1. Ba12Ca18Bi9Sb6As5 (010) (Pmn21): ML-DFT-r2SCAN E_vac − E_VBM 2.7 eV
2. Ca2CoMoO6 (Cm): ML-r2SCAN+U electron band mass 3 mₑ
3. Ca(111)/ZrSi(111) (FeB structure) interface: ML-r2SCAN+rVV10 (remark: this method failed a lab check) separation work 1.8 J m-2
4. BiGdFeTiO6 (100) (P21): ML-DFT-r2SCAN E_vac − E_VBM 3.7 eV
5. ZnBeSe2 (100) (Pna21): ML-DFT-r2SCAN E_surf 0.4 J m-2
6. CsSmSe2 (R-3m): ML-r2SCAN+rVV10 (remark: 4f levels left out) predicted band-gap energy 2.1 eV
7. Y2Ge4CuPd3 (P-4m2): ML-DFT-r2SCAN E_f -0.7 eV per atom
8. SrAl2O4 (P21): ML-HSE06 with spin-orbit coupling where it matters, over all directions electron band mass 0.4 mₑ